Neural-network predictions.

Task: estimate the ML-r2SCAN result for the neutral copper vacancy in La3CuSnSe3 (lanthanum copper tin selenide) (space group Cc) (Cu-rich growth conditions).
Answer: energy of formation 0.14 eV

Task: estimate the ML-r2SCAN result for the (110) surface of MgGa2GeN4 (space group Cmc21).
Answer: ionisation energy 5.44 eV

Q: What does ML-r2SCAN give for a (102)-oriented surface of Si5Nb4Fe (space group P4/mmm)?
A: The surface formation energy is 1.80 J/m2.

Task: estimate the ML-HSE06 with spin–orbit coupling result for In0.125Al0.125Ga0.75N/Al0.875Ga0.125N on GaN(0001) (remark: this method failed a lab check).
Answer: E_c(Al0.875Ga0.125N) - E_c(In0.125Al0.125Ga0.75N) 1.35 eV